Estimates, from a fitted model

For each compound: ML-estimated band gap [electronvolts]; ML-estimated heat of formation [eV/atom]; ML-estimated static dielectric constant; ML-estimated volume per atom [Å³/atom]
ZnP2H8S2O8 | 5.66, -1.39, 6.1, 10.85
La4InO10 | 3.86, -2.93, 17.5, 15.13
Ba4LiGd5Te12 | 1.37, -1.74, 18.0, 34.0
Rb2LiTlI6 [Fm-3m, no. 225] | 2.10, -1.13, 10.3, 42.5
Na2Se2O3 [P2_1/c, no. 14] | 3.19, -1.26, 7.3, 16.33
C0.2Si0.8 | 1.12, 0.01, 11.8, 15.41
InAlSb2 | 1.09, -0.21, 14.0, 31.2
YCs2KCl6 | 6.84, -2.51, 7.1, 34.2
Na2Ga3CuSe6 [C2/c] | 1.92, -0.89, 10.2, 24.2
In0.3Sc0.7F3 | 8.28, -3.81, 6.5, 16.13
CuIn0.86Al0.14S2 | 1.64, -0.67, 10.2, 20.8
TlYb5S8 | 1.90, -1.97, 16.9, 23.2
Ba5Er4Te8Se3 | 1.63, -1.91, 14.0, 34.6
CsPbIO4 | 3.45, -1.09, 12.5, 21.2
Cd3As0.98P1.02 | 0.22, -0.20, 24.4, 23.8
Zn0.92Mg0.08SiP2 | 2.15, -0.43, 11.0, 19.18
HBi3(ClO2)2 | 3.20, -1.30, 35.0, 16.69
Cd0.38Mg0.62P2 | 2.05, -0.39, 9.8, 22.4
Cd2TeS | 1.66, -0.62, 10.1, 28.8
Zn2Mn(PO4)2 [P2_1/c, no. 14] | 4.88, -2.37, 7.2, 12.89
Ca2ZrSnO6 | 4.44, -3.13, 20.4, 12.61
Be7ZnTe8 | 2.79, -0.49, 8.4, 22.9
Cd0.03In0.97Te0.06As0.94 | 0.56, -0.28, 15.3, 28.2
Ga0.8Ag1.2Se2.3 | 1.35, -0.41, 10.8, 24.3
Sr2Ca0.05Mn0.95H6O6 | 3.59, -1.82, 13.5, 9.82
Cs2ReH9 | 5.07, -0.24, 6.1, 15.62
Ga4S3 | 1.87, -0.71, 15.9, 20.9
K2Co0.05Sr0.95Ta2O7 | 3.49, -2.99, 36.7, 14.28
TbP2BiO8 | 4.39, -2.66, 16.5, 13.04
NiH4SO5 [P2_1/c, no. 14] | 4.66, -1.20, 5.5, 8.99
CsTa3S2O12 | 3.94, -2.39, 28.8, 15.22
Ca2Sc3Si5N11 | 3.93, -1.61, 15.3, 11.46